Predictions of a model fitted to DFT (not calculations):

compound & space group & case & theory & remark & result \\
\hline
BaSi7P10 & P1 & K on Ba's site & ML-HSE06 hybrid DFT & further charges may be stable & E(+1/0) - E$_{VBM}$ 0.19 eV \\
BaSrInSnSb$_{3}$Te$_{9}$ & #1 & - & ML-r2SCAN+rVV10 & - & conduction-band effective mass 0.28 m₀ \\